Pt(001) on Ta2C(0001) (anti-CdI2 structure) | ML-r2SCAN+rVV10 (remark: this method failed a lab check) | interface separation energy 6.4 J m-2
Ag(001)–Ni2B(101) (CuAl2 type) interface | ML-r2SCAN+rVV10 (remark: this method failed a lab check) | interface separation energy 2.7 J m-2